amorphous Al41Sr29Hf21La9 oxynitride with 81% N was studied in ML-r2SCAN+rVV10 (remark: a learned potential made the glass), where its mass density ρ_m equals 5.37 g cm⁻³.
Hf5Sn3 on AlGaAs2(001) was studied in ML-r2SCAN, where its interfacial energy σ equals 0.16 J/m².
Na2Sn(SeO4)2 (R-3m) was studied in ML-r2SCAN, where its hole eff. mass equals 3.09 m₀.
Na6Se4S2O21 (Cc) was studied in ML-r2SCANh, where its high-frequency dielectric constant ε_∞ equals 2.36.
Pt3Bi2Sb2 (P21/c) was studied in ML-r2SCAN, where its ΔE_f equals -0.35 eV/atom.
the Sr3Cu3Ga(010) surface (C2/m) was studied in ML-r2SCAN, where its surface energy σ equals 0.65 J/m².
K2BrN2ClO2 (P-1) was studied in ML-DD-r2SCANH with spin-orbit coupling, where its predicted electronic band gap equals 5.78 eV.
Within ML-r2SCAN+rVV10 with HSE06 band edges, Al(111) on Na2O(110) (antifluorite structure) is found to have a Φ_Bn of 0.04 eV.
A dilute O solute on C's site in C (P63/mmc) was studied in ML-r2SCAN+rVV10, where its impurity solution energy relative to its pure element equals 3.23 eV.
the Y3MgRh4(01-12) surface (R-3m) was studied in an ML model of the study of adsorption in HSE06 (starting from r2SCAN+rVV10's structures), where its DFT-HSE06 adsorption energy of atomic hydrogen equals -0.96 eV.
Within ML-r2SCAN+rVV10, Li2Ga2ThS6 (Cc) is found to have a bulk elastic modulus of 40.6 GPa.
the MnGa2S4(101) surface (I-42m) was studied in an ML model of the study of adsorption in HSE06 (starting from r2SCAN+rVV10's structures), where its CO adsorption energy (HSE06) equals -0.48 eV.